# Output of a DFT surrogate for materials that may not exist (not first-principles results)

Calculations on Au3Pa (space group P6_3/mmc, #194) with ML-PBEsol yield an intrinsic resistivity at 300 K of 38 uOhm cm.
With ML-r²SCAN, we obtain for AlLa2Si (space group P2_1/m, #11) an intrinsic resistivity at 300 K of 86 uOhm cm.
Calculations on B2CoMnSiV3 (space group Pnma, #62) with ML-r²SCAN yield an intrinsic resistivity at 300 K of 75 uOhm cm.
With ML-r²SCAN, we obtain for Bi2LiRh2Sr (space group P-3m1, #164) an intrinsic resistivity at 300 K of 39 uOhm cm.